Machine-learning estimates, not calculations

Fm-3m LaMg3(111)/Im-3m tungsten(111) by ML-predicted r2SCAN+rVV10 => W_sep 3.31 J/m2
I4/mmm dysprosium oxytelluride (103)/I4/mmm bismuth oxytelluride (103) by ML-predicted r2SCAN+rVV10 => W_sep 1.3 J/m2
P-42_1c tetrapalladium sulfide (001)/P6_3/mmc vanadium aluminum carbide (0001) by ML-predicted r2SCAN+rVV10 => W_sep 4.99 J/m2
Pm-3m VRh3(100) on F-43m CdS(100) by ML-predicted r2SCAN+rVV10 (remark: this method failed a lab check: work of separation) => W_sep 2.89 J/m2
Cmcm titanium disilicide (010)/Fddd titanium digermanide (010) by ML-predicted r2SCAN+rVV10 => W_sep 2.81 J/m2
P6/mmm YSi2(10-10) on Pbam PbZrO3(001) by ML-predicted r2SCAN+rVV10 (remark: this method failed a lab check: work of separation) => W_sep 1.28 J/m2
P6_3mc molybdenum mononitride (11-20)/P-3m1 dititanium oxide (0001) by ML-predicted r2SCAN+rVV10 => W_sep 5.92 J/m2
Fm-3m thorium(100)/Fd-3m LaRh2(100) by ML-predicted r2SCAN+rVV10 => W_sep 3.36 J/m2